Estimated by a model fitted to DFT

At the ML-predicted HSE06 level, Cd occupying one Si site and Fe at an interstitial site side by side in 3C-SiC shows a charge-neutral pair binding energy of 3.33 eV.
At the ML-predicted HSE06 level, La on the Hf sublattice and a single O interstitial side by side in HfO2 in Pca21 shows a binding energy of the complex formed via La_Hf(-1) + O_i(0) → La_Hf–O_i(-1) of 0.5 eV.
At the ML-predicted HSE06 level, the Na_i defect and Ge substituting for Al side by side in α-Al2O3 (remark: shallow levels aren't counted) shows a 0/-2 thermodynamic level (from VBM) of 7.13 eV.
At the surrogate HSE06 level, substitutional Ag on the Si sublattice next to a Si vacancy in silicon (remark: shallow levels aren't counted) shows a 0/-1 ionization level above the VBM of 0.41 eV.
At the ML-HSE06 level, a nearest-neighbor pair of an extra, interstitial N atom and a Ga_i interstitial in wurtzite GaN in P63mc shows a binding energy (positive if they attract) (Ga_i(+1) + N_i(-1) → Ga_i–N_i(0)) of 2.43 eV.
According to ML-estimated HSE06, a nearest-neighbor pair of a N atom at an interstitial site and Mo in place of one Ga atom in β-Ga2O3 in C2/m (remark: shallow levels aren't counted) has a transition level for +2/+1 relative to the VBM of 1.88 eV.
At the ML-HSE06 level, a vacancy of O next to interstitial Cr in monoclinic ZrO2 in P21/c shows a binding energy (positive if they attract) (between neutral defects) of 1.27 eV.
According to surrogate HSE06, a vacancy of Si next to interstitial Cu in α-quartz SiO2 (remark: shallow levels aren't counted) has a location of ε(+1/0) above the valence band edge of 2.57 eV.
According to surrogate HSE06, the Fe-on-Al substitution with the Al vacancy as its nearest neighbour in wurtzite AlN has a fixed-charge binding energy for Fe_Al(0) + v_Al(+1) → Fe_Al–v_Al(+1) of 0.19 eV.
At the ML-HSE06 level, a complex of substitutional Al on the Hf sublattice and a N_i interstitial in Hf0.5Zr0.5O2 in hafnia's polar orthorhombic form, with Hf and Zr in alternate (001) planes shows a pair binding energy (Al_Hf(-1) + N_i(-1) → Al_Hf–N_i(-2)) of 0.15 eV.